- β-Ga2O3(001) with a ScCu overlayer: ML-r²SCAN γ_int -4.47 J/m2
- GaN(0001) with a Zr2Ni overlayer: ML-r²SCAN γ_int -1.89 J/m2
- ZnSe(001) with a Zr2Rh overlayer: ML-r²SCAN γ_int -0.30 J/m2
- BeTe(001) with an Er3Si5 overlayer: ML-r²SCAN γ_int -0.03 J/m2
- AlP(110) with a WSi2 overlayer: ML-r²SCAN γ_int 2.02 J/m2
- Si(110) with a HfNi2Ga overlayer: ML-r²SCAN γ_int 0.26 J/m2
- GaN(0001) with an AuGa overlayer: ML-r²SCAN γ_int 1.25 J/m2
- c-BN(110) with an AuAl2 overlayer: ML-r²SCAN γ_int 3.30 J/m2